These calculated values have been blurred a little, so none is exact

The (S$_{\mathrm{As}}$ + Si$_{\mathrm{In}}$) complex in CuAu-type GaInAs$_{2}$ (ordered mixed crystal) was studied in approximate HSE06, where its binding energy (positive if they attract) (Fermi level at the valence band's top) equals -0.41 eV.
The (Be$_{\mathrm{Al}}$ + Va$_{\mathrm{Al}}$) complex in 2H-aluminum nitride was studied in approximate HSE06 (remark: Be_Al–v_Al can rearrange into a lower defect; v_Al can rearrange into a lower defect), where its binding energy (positive if they attract) (Be_Al(-1) + v_Al(0) → Be_Al–v_Al(-1)) equals 0.18 eV.
Within approximate HSE06, the (Va$_{\mathrm{Ge}}$ + H$_{\mathrm{i}}$) complex in α-quartz germania (P3$_{1}$21) (remark: v_Ge–H_i(+1) can rearrange into a lower defect; v_Ge–H_i can rearrange into a lower defect; v_Ge can rearrange into a lower defect) is found to have a binding energy (positive if they attract) (v_Ge(0) + H_i(+1) → v_Ge–H_i(+1)) of 1.39 eV.
Al on Zr's site next to interstitial H in monoclinic ZrO2 (P21/c) was studied in approximate HSE06, where its binding energy (positive if they attract) (Al_Zr(-1) + H_i(+1) → Al_Zr–H_i(0)) equals 0.67 eV.
Within approximate HSE06, the (Ge$_{\mathrm{Al}}$ + N$_{\mathrm{O}}$) complex in α-aluminum oxide (R-3c) is found to have a binding energy (positive if they attract) (Ge_Al(+1) + N_O(0) → Ge_Al–N_O(+1)) of 0.56 eV.
Within approximate HSE06, the (W$_{\mathrm{Hf}}$ + Va$_{\mathrm{O}}$) complex in HZO (Pc) (ordered mixed crystal) (remark: some electrons of W_Hf–v_O(-4) may be the host's own; some electrons of W_Hf(-3) may be the host's own) is found to have a binding energy (positive if they attract) (W_Hf(-3) + v_O(-1) → W_Hf–v_O(-4)) of 2.06 eV.
The (F$_{\mathrm{i}}$ + H$_{\mathrm{i}}$) complex in cubic calcium fluoride was studied in approximate HSE06, where its binding energy (positive if they attract) (Fermi level at the conduction band's bottom) equals -0.22 eV.
Within approximate HSE06, the (C$_{\mathrm{Si}}$ + S$_{\mathrm{O}}$) complex in quartz (silicon dioxide) (P3$_{2}$21) (remark: C_Si–S_O can rearrange into a lower defect) is found to have a binding energy (positive if they attract) (C_Si(0) + S_O(0) + e⁻ → C_Si–S_O(-1)) of 1.42 eV.
Within approximate HSE06, the (Be$_{\mathrm{Si}}$ + F$_{\mathrm{C}}$) complex in 4H-silicon carbide is found to have a binding energy (positive if they attract) (Fermi level at the conduction band's bottom) of 2.1 eV.
B on Ga's site next to O on N's site in wurtzite GaN (P63mc) was studied in approximate HSE06, where its binding energy (positive if they attract) (between neutral defects) equals 0.25 eV.
Within approximate HSE06, the (C$_{\mathrm{O}}$ + Mg$_{\mathrm{Ga}}$) complex in β-gallium(III) oxide (C2/m) (remark: the host may rearrange around C_O–Mg_Ga(+3)) is found to have a binding energy (positive if they attract) (C_O(+4) + Mg_Ga(-1) → C_O–Mg_Ga(+3)) of 1.01 eV.
The (Al$_{\mathrm{Si}}$ + Ga$_{\mathrm{Si}}$) complex in diamond cubic silicon was studied in approximate HSE06, where its binding energy (positive if they attract) (Fermi level at the valence band's top) equals 0.86 eV.